1. Rb3TlBr6 (rubidium thallium bromide) [P2_1/c]: ML-r²SCAN+rVV10 shifted to the HSE06 gap estimated offset of the absorption onset above the band gap 0.111 eV
2. Cu2ZrO4 (copper zirconium oxide) [I4_1/a]: ML-r²SCAN+rVV10 shifted to the HSE06 gap estimated offset of the absorption onset above the band gap 0.111 eV
3. CuAsBO5 [C2/c]: ML-r²SCAN shifted to the HSE06 gap estimated offset of the absorption onset above the band gap 0.075 eV
4. Mg2NaTaO6 (magnesium sodium tantalum oxide) [P2_1/c]: ML-r²SCAN shifted to the HSE06 gap estimated offset of the absorption onset above the band gap 0.081 eV
5. NiCoCrNbO6 [R-3]: ML-r²SCAN+rVV10 shifted to the HSE06 gap estimated offset of the absorption onset above the band gap 0.092 eV
6. Na4HfThAg4Te8 [P-1]: ML-r²SCAN+rVV10 shifted to the HSE06 gap estimated offset of the absorption onset above the band gap 0.323 eV
7. Sr12Te3Se3N4 [P2_1/c]: ML-r²SCAN+rVV10 shifted to the HSE06 gap estimated offset of the absorption onset above the band gap 0.327 eV
8. K2ULa2S6 [C2/m]: ML-r²SCAN+rVV10 shifted to the HSE06 gap estimated offset of the absorption onset above the band gap 0.123 eV
9. Ge9H10NO9Tb [P-1]: ML-r²SCAN+rVV10 shifted to the HSE06 gap (remark: 4f levels left out) estimated offset of the absorption onset above the band gap 0.143 eV
10. AgSr2Cl5 (silver strontium chloride) [Cmcm]: ML-r²SCAN+rVV10 shifted to the HSE06 gap estimated offset of the absorption onset above the band gap 0.478 eV
11. Cd2FeNbO6 (cadmium iron niobium oxide) [R3]: ML-r²SCAN+U shifted to the HSE06 gap estimated offset of the absorption onset above the band gap 0.102 eV
12. CaZnSnGeO6 [Pnma]: ML-r²SCAN shifted to the HSE06 gap estimated offset of the absorption onset above the band gap 0.515 eV
13. C12H16Cl2N4Pb [P2_1/c]: ML-r²SCAN+rVV10 shifted to the HSE06 gap estimated offset of the absorption onset above the band gap 0.088 eV
14. GdFe2O4 [Pm]: ML-r²SCAN+U shifted to the HSE06 gap estimated offset of the absorption onset above the band gap 0.083 eV
15. Na3Bi2ScS6 (sodium bismuth scandium sulfide) [Cmc2_1]: ML-r²SCAN+rVV10 shifted to the HSE06 gap estimated offset of the absorption onset above the band gap 0.421 eV
16. Ba6Li6Th3Se10S5 [C2/m]: ML-r²SCAN+rVV10 shifted to the HSE06 gap estimated offset of the absorption onset above the band gap 0.546 eV
17. Al2Zn6In4SiTe13 [Cm]: ML-r²SCAN shifted to the HSE06 gap estimated offset of the absorption onset above the band gap 0.261 eV
18. CoClF5 [C2/c]: ML-r²SCAN+U shifted to the HSE06 gap estimated offset of the absorption onset above the band gap 0.123 eV
19. CaThBe8Zn2Ag2S14 [P-1]: ML-r²SCAN shifted to the HSE06 gap estimated offset of the absorption onset above the band gap 0.401 eV
20. Bi2CuS3 [P-1]: ML-r²SCAN+rVV10 shifted to the HSE06 gap estimated offset of the absorption onset above the band gap 0.287 eV
21. Ca3SnSe4 (calcium tin selenide) [P3_121]: ML-r²SCAN shifted to the HSE06 gap estimated offset of the absorption onset above the band gap 0.102 eV
22. KRbBr2 [Pm-3m]: ML-r²SCAN+rVV10 shifted to the HSE06 gap estimated offset of the absorption onset above the band gap 0.021 eV
23. ZnSb (zinc antimonide) [C2/m]: ML-r²SCAN+rVV10 shifted to the HSE06 gap estimated offset of the absorption onset above the band gap 0.384 eV
24. AsHF4 [P2_1/c]: ML-r²SCAN+rVV10 shifted to the HSE06 gap estimated offset of the absorption onset above the band gap 0.136 eV